Estimates, from a fitted model

Columns: ML-estimated highest phonon frequency [cm⁻¹]; ML-estimated compression modulus [GPa]
MnSc2CoO6 is 650 190
MgSiWC₃ is 900 200
HgTe₂Cl is 220 23
AgBiF4 is 410 64
AlAs₂O₄ is 890 35
KYb(LiH2)4 is 1500 28
NaSSi₂O₆ is 1200 54
CeO2C is 1400 90
P3̄m1 PtH₂O₂ is 2600 66
ErAgS₂ is 290 65
GdTbAs₂O₈ is 890 130
TbTlSe₂ is 160 42
Mo₂Nb₁.₈O₁₁Ta₀.₂ is 1000 38
P42/mnm AgFO0.04S2.96 is 680 17
Ni₄Ta₃Y₃O₁₆ is 820 170
KAgC₂O₂ is 1800 30
PdNa₂N₂ is 850 57
RbHgCO₃H is 2400 23
AlNaH₂GeO₅ is 2200 56
BeBrLaRu₂O₇ is 970 79
I4₁/a Ba₀.₆₆Sr₀.₃₄MoO₄ is 890 59
rubidium tetrafluorobromate(III) is 540 15
Mo₃O₈ is 990 41
P2₁/c NiMgCe₂O₆ is 670 160